Machine-learning estimates, not calculations

Crystal	System	Functional	Remark	Energy of the -3/-4 transition above the valence band top [eV]
monoclinic HfO2	arsenic substituting for oxygen next to a Cu_Hf substitution	ML-estimated HSE06	shallow levels aren't counted	3.93